Estimated by a model fitted to DFT

[surrogate r2SCAN+rVV10] Fm-3m CoSi2(111) on Pm-3m YPt3(111): work of interfacial separation = 3.4 J/m²
[surrogate r2SCAN+rVV10] Fm-3m Co(110)/C2/c Cu6Sn5(100): work of interfacial separation = 3.1 J/m²